# Machine-learning estimates for materials that may not exist

compound  symmetry  case  theory  remark  E(−1/0) - E_VBM [eV]
cubic InAs  F-43m  Mg_In defect  ML-DD-RSH-CAM  further charges may be stable  0.0
rhombohedral Cd8Ge4Te9S3  R-3c  Rh_Te defect  ML-HSE06  further charges may be stable  0.4
cubic InSb  F-43m  Sb_i defect  ML-HSE06  further charges may be stable  0.5
monoclinic Ba2Si3O8  P21/c  Ca_Ba defect  ML-r2SCAN with HSE06 band edges  further charges may be stable  6.1
CrBF6  R-3  P on Cr's site  ML-HSE06  further charges may be stable  5.4
InGaAlSb3  Imm2  Si on Sb's site  ML-DD-RSH-CAM  further charges may be stable  0.0
monoclinic Zn3Se2S  Cc  Li_Zn defect  ML-HSE06  further charges may be stable  0.1
C7O10  R32  O vacancy  ML-DD-RSH-CAM  further charges may be stable  5.9
rhombohedral Sr15Zr2Sc6O28  R3  Sc_i defect  ML-r2SCAN with HSE06 band edges  further charges may be stable  5.1
tetragonal GaAlAs2  P-4m2  Mg_Al defect  ML-r2SCAN with HSE06 band edges  further charges may be stable  0.0
triclinic Ni16Sn15MoO48  P1  Cl_O defect  ML-r2SCAN with HSE06 band edges  further charges may be stable  2.2
rhombohedral Na4CaU3N8  R-3m  Zn_N defect  ML-HSE06  further charges may be stable  2.0
Lu2Pd2O5  P42/m  Pd on Lu's site  ML-r2SCAN with HSE06 band edges  further charges may be stable  1.0
monoclinic WO3(N2O4)  P21  F_O defect  ML-DD-RSH-CAM  further charges may be stable  4.2
monoclinic CaS3  P2/c  P_S defect  ML-HSE06  further charges may be stable  1.0
tetragonal KCdSb  P4/nmm  Li_Cd defect  ML-HSE06  further charges may be stable  0.0
ZnSnP14  Pnma  C on P's site  ML-r2SCAN with HSE06 band edges  further charges may be stable  0.5
monoclinic NiI2Br8  P21/c  Se_Br defect  ML-r2SCAN with HSE06 band edges  further charges may be stable  1.2
orthorhombic Y3ScO6  Cmc21  Mn_Sc defect  ML-HSE06  further charges may be stable  2.6
MoSeS  P63mc  Nb on Mo's site  ML-r2SCAN+rVV10 with HSE06 band edges  further charges may be stable  0.1
tetragonal Mg2Cd3TeSe4  I-4m2  O_Se defect  ML-r2SCAN+rVV10 with HSE06 band edges  further charges may be stable  2.0
chalcopyrite MgGeAs2  -  Tc_As defect  ML-HSE06  further charges may be stable  0.9
rhombohedral KZn2(BO3)Cl2  R32  Be_B defect  ML-HSE06  further charges may be stable  1.2
trigonal SrAl2Si2O8  P-3c1  Pt_Si defect  ML-r2SCAN with HSE06 band edges  further charges may be stable  4.3
cubic WN2  Fd-3m  substitutional vanadium impurity at the tungsten site  ML-HSE06  further charges may be stable  0.5
monoclinic Ag2USe3  C2/m  Vac_Ag defect  ML-HSE06  further charges may be stable  0.1
CaCuAs  P63/mmc  interstitial H  ML-HSE06  further charges may be stable  0.0
hexagonal terbium lithium tin sulfide Tb3LiSnS7  P6_3, No. 173  terbium-on-tin antisite  ML-r2SCAN with HSE06 band edges  further charges may be stable; 4f levels left out  0.6
tetragonal Ca2GeO4  I4/mmm  Fe_Ge defect  ML-HSE06  further charges may be stable  1.3
monoclinic Ag2HgSiTe3S  Cm  Vac_Ag defect  ML-r2SCAN+rVV10 with HSE06 band edges  further charges may be stable  0.0
Ca3NbGa3Si2Bi2O17  P321  Si vacancy  ML-r2SCAN with HSE06 band edges  further charges may be stable  1.7
orthorhombic Mg2HgS3  Fdd2  Li_Hg defect  ML-r2SCAN with HSE06 band edges  further charges may be stable  0.7